Estimates, from a fitted model

Columns: ML-estimated thermal conductivity [W/(cm K)]; ML-estimated bulk modulus [GPa]
Ag6Ga2Sb2Te3S8 0.00289, 38.0
Fe5Lu3O12 0.058, 163
VCuHZnO5 0.0216, 85
Tl4Ti3Zn4S12 0.0075, 32.3
CaNi2Pd4 0.399, 139
BiRbOI2 0.00444, 19.1
PrEr3S6 0.0151, 78
Sr4Zr3Se10 0.0085, 59
Ag3SbSe3 [R3m] 0.00257, 27.2
Ga4Al2Mg3As12Si3 0.059, 72
orthorhombic K0.85Na0.15FH4O2 [Pmc2_1] 0.0117, 18.7
NBr 0.0203, 7.5
orthorhombic LaBrSe [Pmmn] 0.0119, 37.4
In3GaSb4 [I-42m] 0.061, 48.5
Ca2.98Fe0.02Al2Si3O12H0.28 0.061, 165
ZnHfO3 0.0488, 184